Estimates, from a fitted model

ML-estimated ionization energy [eV]:
CCl3H6NSi: 7.74
Cs2Ba3Sn3Cl2O15: 6.12
Li6GeTe4: 4.93
Sn0.94Ge0.06Te: 4.53
Sn2O3: 5.63
S0.88Se1.12Zr: 6.48
H6GeCNBr3: 6.24
NiY0.2P0.8S3: 6.42
EuMg2As2: 3.73
In2GaSb3: 4.80
BaBe2P2: 3.88
KCdAs: 3.84
Zn0.95Ba0.05F2: 10.01
I0.02Cl0.98O: 8.56
SbSe6CF6: 6.84
NiTaS3: 5.87
SrMnTeF: 4.57
RbS2: 4.65
ZrH6NSrF3: 7.09
MnGa6Se10: 6.30
GeO [P4/nmm, no. 129]: 5.59
K3GaAs2: 2.77
CoAlSe3: 5.68
C20F12S3: 6.90